Estimated by a model fitted to DFT

Compound & Symmetry & Case & Theory & Migration barrier [eV] \\
\hline
wurtzite GaN & P6$_3$mc & diffusion of interstitial Ti, charge state +4 & ML-estimated r²SCAN & 1.73 \\
bulk 2H-WSe$_2$ & P6$_3$/mmc & diffusion of interstitial In, charge state +1 & surrogate HSE & 1.5 \\
rhombohedral LaAlO$_3$ & R$\bar{3}$c & diffusion of interstitial Fe, charge state +2 & ML-HSE & 2.12 \\
WS2 & P63/mmc & Cr migration by the interstitial mechanism, bulk 2H, charge +1 & estimated r²SCAN & 0.96 \\